Estimates, from a fitted model

# ML-estimated fundamental gap [electron-volts]; ML-estimated thermal conductivity [W/(m K)]
Na₆PS₅Br 3.3 0.97
Ti₃ScCrO₉ 2.2 2.97
La₁.₉₈Ba₀.₀₂V₂IO₉ 3.5 1.99
Cmcm CuEuS₃Cl 1.3 1.36
Sr₄SmAsPdO₉ 2.3 1.35
LiZrCuSe₃ 1.1 1.09
InAs₀.₁₆Sb₀.₈₄ 0.13 5.5
Hg₃K₂S₈Si₂ 2.9 0.60
Sr3Ag2Sn2Se8 1.6 0.56
BaSi₁.₄Ge₀.₆PbO₆ 4.0 1.43
BaAlH5 3.6 3.07
Cs2HoCu3O4 2.5 1.29
BiOCl0.33Br0.67 2.8 0.94
Cu₂Hg₀.₉₄Cd₀.₀₆SnS₄ 0.9 1.78
Hf0.92Zr0.08Se2 1.1 4.34
K₆Ag₃I₅Br₆Cl₂ 2.2 0.344
BiLaO8V2 2.6 1.69
Na₂SiCuO₄ 3.0 3.49
AgAs₀.₆Sb₀.₄S₂ 1.9 0.323
Cu1.83Ag0.1Zn0.98Si1.03Se4 2.2 1.44
Na₀.₀₁Ag₄.₉₉IO₆ 1.4 1.08
As₂Zn₃Se₈ 1.6 1.41
Tl₂Cu₃Se₀.₄₈S₅.₅₂O₁₈ 2.5 1.48
TlCeP₂Se₆ 1.7 0.83